Approximate values from a learned model for possibly hypothetical materials (not simulated directly).

[ML-r2SCAN meta-GGA] Sr3Ga3N5 (C2/c) (remark: without LO-TO splitting): maximum zone-center phonon frequency (no LO-TO splitting) = 701 cm-1
[ML-r2SCAN meta-GGA] La₂HfN₂Se₂ (P1, triclinic) (remark: without LO-TO splitting): maximum zone-center phonon frequency (no LO-TO splitting) = 625 cm-1
[ML-HSEsol] LiCaP (Imm2) (remark: without LO-TO splitting): maximum zone-center phonon frequency (no LO-TO splitting) = 413 cm-1
[ML-r2SCAN+U] Cu₂FeRh₃O₇ (P1̄, triclinic) (remark: without LO-TO splitting): maximum zone-center phonon frequency (no LO-TO splitting) = 650 cm-1
[ML-r2SCAN+rVV10] NbSCl3 (P2/c) (remark: without LO-TO splitting): maximum zone-center phonon frequency (no LO-TO splitting) = 508 cm-1
[ML-r2SCAN meta-GGA] KNa₇Cu₂O₆ (C2/m, monoclinic) (remark: without LO-TO splitting): maximum zone-center phonon frequency (no LO-TO splitting) = 581 cm-1
[ML-r2SCAN meta-GGA] NbZnGa₂ (I4̄m2, tetragonal) (remark: without LO-TO splitting): maximum zone-center phonon frequency (no LO-TO splitting) = 255 cm-1
[ML-r2SCAN+rVV10] Cs₂PrCl₅ (Pnma, orthorhombic) (remark: without LO-TO splitting): maximum zone-center phonon frequency (no LO-TO splitting) = 249 cm-1